Machine-learning estimates, not calculations

Crystal  Symmetry  System  Method  Remark  Result
diamond-cubic Ge  -  Si_Ge–Se_Ge complex  surrogate HSE06 hybrid DFT  -  pairing energy (energy cost of separating the pair) for EF at the CBM 0 eV
monoclinic ZrO2  P21/c  Ta on Zr's site next to interstitial Cl  estimated HSE06 hybrid DFT  shallow levels aren't counted  (0/-) level relative to the valence band maximum 4.62 eV
4H-SiC  P6_3mc  N_i–B_C complex  estimated HSE06 hybrid DFT  shallow levels aren't counted  (-/2-) level relative to the valence band maximum 2.86 eV
theta-Al2O3  C2/m  Ca on Al's site next to Hf on Al's site  ML-predicted HSE06 hybrid DFT  -  pairing energy (energy cost of separating the pair) for Ca_Al⁻ + Hf_Al⁺ → (Ca_Al-Hf_Al)⁰ 0.64 eV
rhombohedral LaAlO3  R-3c  Co_i–Sr_Al complex  ML-predicted HSE06 hybrid DFT  shallow levels aren't counted  (0/-) level relative to the valence band maximum 4.48 eV
diamond cubic Si  -  Cr_i–Co_i complex  surrogate HSE06 hybrid DFT  shallow levels aren't counted  (+/0) level's depth below the conduction band minimum 0 eV
A-La2O3  -  P_O–Hf_La complex  estimated HSE06 hybrid DFT  -  pairing energy (energy cost of separating the pair) for EF at the CBM 0.75 eV
B4 ZnO  -  Zr_Zn–Br_O complex  surrogate HSE06 hybrid DFT  -  pairing energy (energy cost of separating the pair) for EF at the VBM -1.19 eV
wurtzite GaN  -  Te_N–P_N complex  estimated HSE06 hybrid DFT  -  pairing energy (energy cost of separating the pair) for P_N⁰ + Te_N²⁺ → (P_N-Te_N)²⁺ 0.4 eV
alpha-SnO  P4/nmm  Na_Sn–La_Sn complex  surrogate HSE06 hybrid DFT  -  pairing energy (energy cost of separating the pair) for La_Sn⁺ + Na_Sn⁻ → (La_Sn-Na_Sn)⁰ 0.33 eV
rutile SnO2  P42/mnm  Al on Sn's site next to Mg on Sn's site  ML-predicted HSE06 hybrid DFT  -  pairing energy (energy cost of separating the pair) for EF at midgap 0.02 eV
monoclinic HfO2  P2_1/c  Li_i–I_O complex  ML-HSE06 hybrid DFT  shallow levels aren't counted  (6+/4+) level relative to the valence band maximum 0.25 eV
sinoite (Si2N2O)  -  Sc_Si–F_O complex  ML-HSE06 hybrid DFT  -  pairing energy (energy cost of separating the pair) for neutral defects 5.44 eV
wurtzite AlN  P6_3mc  V_N–As_Al complex  ML-predicted HSE06 hybrid DFT  shallow levels aren't counted  (2-/3-) level relative to the valence band maximum 5.39 eV
HfZrO4 (hafnium zirconium oxide)  Pc  Y_Hf–Ca_Hf complex, atomically ordered alloy  ML-HSE06 hybrid DFT  -  pairing energy (energy cost of separating the pair) for Ca_Hf⁰ + Y_Hf⁰ → (Ca_Hf-Y_Hf)⁰ 0.61 eV
beta-Ga2O3  -  Zn_Ga–Na_Ga complex  surrogate HSE06 hybrid DFT  shallow levels aren't counted  (-/2-) level relative to the valence band maximum 1.63 eV